A fitted model's guesses:

Sr₂PtZrO₆ (Fm3̄m) was studied in ML-r2SCAN, where its electron effective mass equals 0.4 m_e. DyNO₄ deposited on GaN was studied in ML-r2SCAN with hybrid band edges (remark: a learned potential made the glass; this method failed a lab check; 4f levels left out), where its electron barrier equals 1.8 eV.